Estimates from a network trained on simulations for known or invented materials (not calculations).

With ML-r2SCAN, we obtain for orthorhombic Ga4La5Sr5Zn10 in Pmmm a D(EF) of 0.632 per eV per atom.

With ML-r²SCAN+rVV10, we obtain for trigonal LaPd2Pt2Sr in P-3m1 an absorption cross section per particle volume (C_abs/V) for a small sphere immersed in water, 700 to 1350 nm of 5.95 μm²/μm³.

Calculations on monoclinic Cs2S3Sn2 in C2/c with ML-r²SCAN+rVV10 and r²SCAN yield an e⁻ polaron eff. mass of 1.56 m0.

Calculations on Mg2WSe4 in I-42m with ML-r²SCAN+rVV10 yield a vibrational Helmholtz energy A_vib at 100 K of 26.1 meV atom⁻¹.

Calculations on trigonal As2Cd2Mg in P-3m1 with ML-r2SCAN yield a position of the strongest infrared absorption band of 139 cm⁻¹.

With ML-r²SCAN+rVV10 with HSE06 band edges, we obtain for the cubic CaS(100)/cubic SrSe(100) interface a conduction band step from SrSe to CaS of 0.04 eV.

With ML-r²SCAN+rVV10 shifted to the HSE06 gap, we obtain for cubic BeLiSb in F-43m a refractive index at 589 nm of 3.76.

Calculations on orthorhombic GeTi in Pnma with ML-r2SCAN yield a solar absorptance αs (opaque) of 45.8 %.

With ML-r2SCAN, we obtain for cubic AlHgRuTa in F-43m an estimated V(dE_g/dV) of -0.37 eV.

With ML-r2SCAN, we obtain for monoclinic BaF2MoO5Te in P21/c a ΔE to next CB of 0.00 eV.

Calculations on monoclinic Au8Pt3 in C2/m with ML-r2SCAN yield an interband imaginary permittivity ε″ at 2 eV of 16.2.

With ML-r²SCAN with HSE06's shift, we obtain for amorphous Si42Ni24Mg21B13 oxide (remark: a learned potential made the glass; this method failed a lab check) a refractive index at 633 nm of 1.623.

With ML-r²SCAN+rVV10 and r²SCAN, we obtain for orthorhombic AsO4Ta in Pnma an averaged LO-phonon energy ELO of 70.3 meV.

With ML-PBEsol, we obtain for hexagonal FeOSi2 in P63/mmc a volume of 12.4 A^3/atom.

Calculations on rhombohedral Cu4Ga4Pd2Rh2Tb3 in R32 with ML-r2SCAN yield a lightness in the CIE L*a*b* color space of 78.7.

With ML-PBEsol, we obtain for hexagonal Ba3Zn in P63/m a magnetization M of 0.001 μB per atom.